ML-r2SCAN meta-GGA gives Mg2Hg2TeSe3 (space group C2) an electronic permittivity by r2SCAN of 6.88.
ML-RPBE gives the (102) surface plane of Ba2SiSb4 (space group I-42d) an adsorption energy of OH by RPBE of -0.93 eV.